Values estimated by a neural network for known or invented materials (not first-principles results)

Crystal; Space group; Method; Rigidity modulus [GPa]
In2Sb4O11; P1; ML-r2SCAN+U; 59
CaZr(AsO4)2; C2/m; ML-r²SCAN; 41
LiMg8Ge4; Pm-3m; ML-PBEsol; 28
Ta2V2CN; Cm; ML-r²SCAN; 146
VCrB4; Cmmm; ML-PBEsol; 242
K10Te2Se2IF; P21/c; ML-r2SCAN+rVV10; 8
Sc3PdGa3; C2/m; ML-r²SCAN; 48
LiSbP3O10F; Cm; ML-r²SCAN; 32